These calculated values have been blurred a little, so none is exact

approximate HSE06 gives interstitial Na (Na_i) diffusion in Al2O3 (aluminum(III) oxide) in R-3c (corundum, +1 charge state) an E_m in the (0 0 1) plane of 2.16 eV.

approximate HSE06 gives a Zr–Ca defect pair (Zr_Y–Ca_Y) in bixbyite yttrium sesquioxide a binding energy E_b (Ca_Y′ + Zr_Y• → (Ca_Y–Zr_Y)×, > 0 is attractive) of 0.67 eV.

approximate HSE06 predicts that a vacancy–Be defect pair (V_As–Be_B) in c-boron monoarsenide (remark: Be_B–v_As(-1) can rearrange into a lower defect; Be_B–v_As can rearrange into a lower defect) has a (0/-1) defect level above the top of the valence band of 1.05 eV.

approximate HSE06 gives a vacancy–Ge defect pair (V_Zr–Ge_Zr) in monoclinic zirconium(IV) oxide (remark: Ge_Zr–v_Zr(-4) may not be converged; Ge_Zr–v_Zr(-6) may not be converged) a (-4/-6) defect level above the top of the valence band of 5.05 eV.

approximate HSE06 predicts that a H–B defect pair (H_i–B_N) in h-boron nitride in P6_3/mmc has a (0/-1) defect level above the top of the valence band of 2.85 eV.

approximate HSE06 predicts that a Te–Si defect pair (Te_As–Si_In) in CuAu-type In0.5Ga0.5As (compositionally ordered alloy) has a binding energy E_b (neutral pair from neutral constituents, > 0 is attractive) of -0.42 eV.

approximate HSE06 gives a Ni–N defect pair (Ni_i–N_Si) in elemental silicon-I (remark: the host may rearrange around N_Si–Ni_i(0); the host may rearrange around N_Si–Ni_i(-1)) a (0/-1) defect level above the top of the valence band of 0.73 eV.

approximate HSE06 gives a Si–F defect pair (Si_Hf–F_O) in hafnon (hafnium(IV) silicate) a (+2/+1) defect level above the top of the valence band of 0.53 eV.

approximate HSE06 predicts that a Ga–B defect pair (Ga_Si–B_Si) in 4H-carborundum has a binding energy E_b (B_Si× + Ga_Si′ → (B_Si–Ga_Si)′, > 0 is attractive) of 0.59 eV.

approximate HSE06 predicts that an Y–Ba defect pair (Y_Hf–Ba_Hf) in baddeleyite-type hafnium(IV) oxide (remark: Ba_Hf–Y_Hf(0) has rearranged away from the named sites; the host may rearrange around Ba_Hf–Y_Hf(0); the host may rearrange around Ba_Hf(+1); a lower state of Ba_Hf(+1) may be missing) has a binding energy E_b (Ba_Hf• + Y_Hf′ → (Ba_Hf–Y_Hf)×, > 0 is attractive) of 0.2 eV.

approximate r2SCAN predicts that interstitial Ag (Ag_i) diffusion in GaP (gallium monophosphide) in F-43m (zinc-blende, +1 charge state) has a ΔE_m for 3D migration of 0.07 eV.

approximate HSE06 gives an O–Mg defect pair (O_As–Mg_Ga) in zinc blende gallium monoarsenide a binding energy E_b (E_F at midgap, > 0 is attractive) of 1.27 eV.

approximate HSE06 gives a vacancy–Sc defect pair (V_N–Sc_Al) in 2H-aluminium nitride (remark: at or just beyond a band edge in HSE06) a (-2/-3) defect level above the top of the valence band of 4.93 eV.

approximate r2SCAN predicts that interstitial Br (Br_i) diffusion in SnO (tin(II) oxide) in P4/nmm (tetragonal, -1 charge state) (remark: The lowest form's or the saddle's largest moves, in the smaller cell and then in HSE06, add up to over 0.8 Å, so HSE06's value is less sure) has an E_m in the (0 0 1) plane of 0.25 eV.

approximate HSE06 predicts that La on Zr's site next to interstitial H in ZrSiO4 in I41/amd has a binding energy E_b (neutral pair from neutral constituents, > 0 is attractive) of 5.35 eV.

approximate HSE06 gives a S–As defect pair (S_C–As_C) in diamond (carbon) (remark: As_C–S_C(0) has rearranged away from the named sites; the host may rearrange around As_C–S_C(0)) a binding energy E_b (neutral pair from neutral constituents, > 0 is attractive) of 2.71 eV.

approximate r2SCAN gives C migration by the vacancy mechanism in TaN in P-6m2 (WC-type, on N's site, paired with a vacancy of N) an E_m in the (0 0 1) plane of 4.56 eV.

approximate HSE06 gives interstitial K (K_i) diffusion in Si3N4 (trisilicon tetranitride) in P6_3/m (β-phase, +1 charge state) a migration barrier height along [0 0 1] of 0.03 eV.

approximate HSE06 gives a H–N defect pair (H_i–N_O) in rutile germanium(IV) oxide in P4_2/mnm a binding energy E_b (neutral pair from neutral constituents, > 0 is attractive) of 3.8 eV.

approximate r2SCAN gives interstitial In (In_i) diffusion in ZnS (zinc monosulfide) in F-43m (zinc-blende, +3 charge state) (remark: In r2SCAN a form with the displaced host atom further from the guest, or the host further rearranged, lies up to 0.3 eV below the lowest compact form) a ΔE_m for 3D migration of 1.6 eV.

approximate HSE06 gives a vacancy–As defect pair (V_Si–As_Si) in alpha-quartz silicon(IV) oxide (remark: As_Si–v_Si(-1) has rearranged away from the named sites; the host may rearrange around As_Si–v_Si(-1); As_Si–v_Si(-3) may not be converged) a (-1/-3) defect level above the top of the valence band of 5.07 eV.

approximate HSE06 gives a N-for-O substitution in rutile tin(IV) oxide a (0/-1) defect level above the top of the valence band of 2.65 eV.

approximate HSE06 gives a H–Ca defect pair (H_i–Ca_Ga) in beta-gallium sesquioxide in C2/m a (+1/0) defect level above the top of the valence band of -0.2 eV.

approximate HSE06 gives a Sn–Cd defect pair (Sn_In–Cd_In) in cubic indium monophosphide in F-43m a binding energy E_b (neutral pair from neutral constituents, > 0 is attractive) of 1.71 eV.

approximate r2SCAN gives interstitial Ru (Ru_i) diffusion in YF3 (yttrium(III) fluoride) in Pnma (orthorhombic, +1 charge state, unpaired electrons: 1) a migration barrier height along [0 1 0] of 2.19 eV.

approximate r2SCAN predicts that interstitial Pd (Pd_i) diffusion in WS2 (tungsten(IV) sulfide) in P6_3/mmc (bulk 2H, neutral) has an E_m in the (0 0 1) plane of 0.79 eV.

approximate HSE06 predicts that Ga on Mg's site next to Ti on Mg's site in MgO in Fm-3m has a binding energy E_b (Ga_Mg• + Ti_Mg× → (Ga_Mg–Ti_Mg)•, > 0 is attractive) of -0.14 eV.

approximate HSE06 gives a H–N defect pair (H_i–N_O) in rhombohedral lanthanum aluminium oxide (remark: the host may rearrange around N_O–H_i(+2)) a (+4/+2) defect level above the top of the valence band of 0.84 eV.

approximate HSE06 predicts that a vacancy–Mg defect pair (V_Zn–Mg_Zn) in wurtzite zinc monoxide has a (+1/0) defect level above the top of the valence band of -0.26 eV.

approximate HSE06 gives a C-for-O substitution in ordered Hf0.5Zr0.5O2 in Pc (compositionally ordered alloy) (remark: the host may rearrange around C_O(+6); C_O(+6) may not be converged; the host may rearrange around C_O(+4)) a (+6/+4) defect level below the bottom of the conduction band of 2.71 eV.

approximate HSE06 predicts that a H–vacancy defect pair (H_i–V_Zn) in cubic zinc telluride has a binding energy E_b (neutral pair from neutral constituents, > 0 is attractive) of 2.45 eV.

approximate HSE06 gives Ga on Zn's site next to Ga on Zn's site in InGaZnO4 in P2/m (an ordered alloy) a binding energy E_b (neutral pair from neutral constituents, > 0 is attractive) of -0.44 eV.